ML-r2SCAN+rVV10 gives Pm-3m SmRh(100) on P63/mmc NiAs(10-10) a contact potential of -0.99 eV.
ML-r2SCAN+rVV10 with HSE06 band edges predicts that a cubic AgBr (110)/tetragonal BaHI (001) junction has a conduction-band offset (film minus the substrate) of -1.54 eV.